Estimates, from a fitted model

ML-estimated work function [eV]:
Cu1.96Se0.04S0.96 (P43212) 5.38
CuP4HgC4S4 (C2/c) 5.17
Cs2ReBr6 4.77
La4Gd3Sn10 3.67
CuH12C4N8F2 5.52
Zr0.9Hf0.1C0.91 3.86
BiSbSSe2 5.14
Zr0.8Ti0.2C0.91 3.91
TiPt0.87Ag2.13 (Pm-3m) 4.50
GeSb2Se6 5.30